Estimated by a model fitted to DFT

| Formula | Method | Remark | Result |
|---|---|---|---|
| Pm-3m Pd3Sn(100)/Pm-3m ScPt3(111) interface | ML-estimated r2SCAN+rVV10 | - | interface separation energy 3.5 J m⁻² |
| Re(0001)/berlinite-structured GaPO4(01−12) | ML-estimated r2SCAN+rVV10 | this method failed a lab check: a work of adhesion's change between two substrates | work of interfacial separation per unit area 1.5 J m⁻² |
| Pm-3m ScPt3(100)/Fm-3m HfC(100) interface | ML-estimated r2SCAN+rVV10 | - | interface separation energy 3.2 J m⁻² |
| P63/mmc La(0001)/P-3m1 SrMg2N2(0001) interface | ML-estimated r2SCAN+rVV10 | this method failed a lab check: work of separation | interface separation energy 1.3 J m⁻² |
| Immm Ti3B4(001)/P63/mmc GaS(0001) interface | ML-estimated r2SCAN+rVV10 | this method failed a lab check: work of separation | interface separation energy 1.4 J m⁻² |
| P4/mmm BaNb4O6(001)/I-42m Cu2HgSiTe4(001) interface | ML-estimated r2SCAN+rVV10 | this method failed a lab check: work of separation | interface separation energy 1 J m⁻² |
| P3221 SiO2(01-11) on Pm-3m CsAu(110) | ML-estimated r2SCAN+rVV10 | - | interface separation energy 1.1 J m⁻² |
| Au(001) on Mo2C(111) (ζ-Fe2N structure) | ML-estimated r2SCAN+rVV10 | this method has passed no lab check, and failed one on pairs that react | work of interfacial separation per unit area 3 J m⁻² |
| F-43m BeSe(110) on Pbcn MgNb2O6(100) | ML-estimated r2SCAN+rVV10 | - | interface separation energy 0.8 J m⁻² |
| P6/mmm LaZn5(10-10) on Fdd2 Y3Ge5(010) | ML-estimated r2SCAN+rVV10 | - | interface separation energy 2 J m⁻² |
| Ag(001)/rutile-structured IrO2(110) | ML-estimated r2SCAN+rVV10 | this method has passed no lab check, and failed one on pairs that react | work of interfacial separation per unit area 1.8 J m⁻² |
| Pm-3m YZn(100)/I4/mcm W5Si3(100) interface | ML-estimated r2SCAN+rVV10 | - | interface separation energy 3.1 J m⁻² |
| P63/m Nb3Te4(10-10)/I4/mcm Mo2B(001) interface | ML-estimated r2SCAN+rVV10 | - | interface separation energy 2.3 J m⁻² |
| Fm-3m TaC(100)/P6/mmm ZrB2(0001) interface | ML-estimated r2SCAN+rVV10 | - | interface separation energy 3.8 J m⁻² |
| I4/mmm WSi2(001) on Fm-3m HgPo(110) | ML-estimated r2SCAN+rVV10 | - | interface separation energy 1.6 J m⁻² |
| R-3c Ni3C(10-14)/Cc Ga2Se3(010) interface | ML-estimated r2SCAN+rVV10 | this method failed a lab check: work of separation | interface separation energy 2.2 J m⁻² |
| P42/mnm TaO2(110)/P6/mmm TaB2(10-11) interface | ML-estimated r2SCAN+rVV10 | - | interface separation energy 1.5 J m⁻² |
| P4/mmm MnAl(201) on Pnma PtGe(001) | ML-estimated r2SCAN+rVV10 | - | interface separation energy 2.8 J m⁻² |
| Nb(110)/δ-MoN-structured MoN(0001) | ML-estimated r2SCAN+rVV10 | this method has passed no lab check, and failed one on pairs that react | work of interfacial separation per unit area 5 J m⁻² |
| Pm-3m YPd3(100)/F-43m BAs(100) interface | ML-estimated r2SCAN+rVV10 | this method failed a lab check: work of separation | interface separation energy 2.9 J m⁻² |
| P63/mmc NiAs(10-11) on P21/m HfS3(001) | ML-estimated r2SCAN+rVV10 | this method failed a lab check: work of separation | interface separation energy 0.9 J m⁻² |
| Pm-3m LuMg(100)/P63/mmc NiSb(10-11) interface | ML-estimated r2SCAN+rVV10 | - | interface separation energy 3.6 J m⁻² |
| C2/m Lu2Si2O7(010)/Fm-3m ScN(100) interface | ML-estimated r2SCAN+rVV10 | - | interface separation energy 1.5 J m⁻² |
| Fm-3m ScB12(110) on P-4m2 CdZnTe2(100) [zincblende (110)] | ML-estimated r2SCAN+rVV10 | this method failed a lab check: work of separation | interface separation energy 1.3 J m⁻² |